Output of a DFT surrogate for known or invented materials:

## o-Zr3N4(100) with a tetragonal HgCdTe2(100) [zincblende (110)] overlayer
ML-r²SCAN+rVV10 with HSE06 band edges results
valence offset (film less substrate): 0.9 eV

## P42/mnm GeO2(100) on P42/mnm NiF2(110), fit 4
ML-r²SCAN+rVV10 with HSE06 band edges results
valence offset (film less substrate): -0.1 eV

## monoclinic arsenic telluride (001) with an α-NdB3O6(10-1) overlayer
ML-r²SCAN+rVV10 with HSE06 band edges results
remark: 4f levels left out
valence offset (film less substrate): -2.9 eV

## monoclinic Ag2ZnSiO4(010) with a cubic MgSe2(100) overlayer
ML-r²SCAN+rVV10 with HSE06 band edges results
valence offset (film less substrate): 1.2 eV

## cubic strontium titanate (110) with a tetragonal tin dioxide (100) overlayer
ML-r²SCAN+rVV10 with HSE06 band edges results
valence offset (film less substrate): -0.6 eV

## hexagonal CaIn2P2(10-10) with a pyrite-type platinum diarsenide (100) overlayer
ML-r²SCAN+rVV10 with HSE06 band edges results
valence offset (film less substrate): -0.9 eV

## hexagonal zinc oxide (11-20) with a monoclinic Cu2SiS3(010) overlayer
ML-r²SCAN+rVV10 with HSE06 band edges results
valence offset (film less substrate): 1.8 eV

## body-centered cubic silver phosphate (100) with an orthorhombic molybdenum trioxide (100) overlayer
ML-r²SCAN+rVV10 with HSE06 band edges results
valence offset (film less substrate): -2.1 eV

## rhombohedral perovskite cesium germanium iodide (11-20) with a 4H-CdBr2(0001) [4H polytype] overlayer
ML-r²SCAN+rVV10 with HSE06 band edges results
valence offset (film less substrate): -2.7 eV

## monoclinic gallium oxide (100) with an orthorhombic antimony selenide (100) overlayer
ML-r²SCAN+rVV10 with HSE06 band edges results
valence offset (film less substrate): 2.3 eV

## monoclinic copper germanium selenide (010) with a cubic TiPtGe(110) overlayer
ML-r²SCAN+rVV10 with HSE06 band edges results
valence offset (film less substrate): 0.0 eV

## I4/mmm Sr2TiO4(001) on I-42m Cu2ZnGeS4(001)
ML-r²SCAN+rVV10 with HSE06 band edges results
valence offset (film less substrate): -1.4 eV